| compound | symmetry | method | net spin moment [μB/atom] |
|---|---|---|---|
| LiBaSb | P63/mmc | ML-r²SCAN+rVV10 | 0.000 |